Machine-learning estimates, not calculations

ML-predicted HSE06 run on diamond cubic Si, H_i interstitial paired with interstitial silicon finished: binding energy (positive if they attract) (H_i(+1) + Si_i(0) → H_i–Si_i(+1)) = 2.53 eV